All results below come from a machine-learned surrogate that estimates what the named method would give; none is a calculation or measurement. Some random noise has been added.

Surrogate HSE binding energy (positive if they attract) (between neutral defects) for the Sc_i-Li_i associate in ZnTe: 0.70 eV.
When interstitial O where NbN meets Si(100) (remark: an idealized interface) is treated with surrogate r²SCAN, the segregation energy (dopant energy at the best interface site minus that inside the semiconductor) is -1.31 eV.
At the surrogate r²SCAN level, the segregation energy (final minus initial energy as the dopant leaves the semiconductor interior for the best interface site) for Se on a host lattice site placed at the Tl-on-Ge(110) interface (remark: an idealized interface) is -2.25 eV.
For the interfacial work of separation (both surfaces relaxed, impurity retained by the one that binds it more strongly) of a film of Sb(0001) on MoO2(010) (tugarinovite structure) with S impurities at 1.3e15 cm⁻² at the interface (remark: this method has passed no lab check, and failed one on pairs that react), surrogate r2SCAN+rVV10 yields about 0.3 J/m2.
In surrogate r²SCAN, the minimum segregation energy (interface minus semiconductor interior, at the most favourable site) associated with substitutional N at the interface of Y3Si5 (AlB2 type with ordered vacancies) on Ge(100) (remark: an idealized interface) is -2.2 eV.
In this work, the binding energy Eb (energy released on pairing) for neutral defects for the B–Cr complex (B_Ga–Cr_i) in zinc-blende gallium antimonide at the surrogate HSE level is 1.04 eV.
At the surrogate r²SCAN level, the dopant segregation energy for the TiGa3 (relaxed from COD 1533859)/Si(100) heterointerface hosting a single Al atom replacing Si (remark: an idealized interface) is about -1.25 eV.
System: the Bi(0001)/Sc2O3(110) (bixbyite structure) interface with F at an areal density of 7.3 nm^-2 (remark: not checked against measurements); functional: surrogate r²SCAN; relaxed work of separation (cost per unit area of detaching the film, with the impurity on the more favourable face): 1.1 J/m2.
